Surrogate-model predictions

Within estimated DFT-HSE06, substitutional cadmium complexed with a vacancy in c-silicon is found to have a pairing energy for EF = Ev + Eg/2 (> 0 is attractive) of 2.79 eV.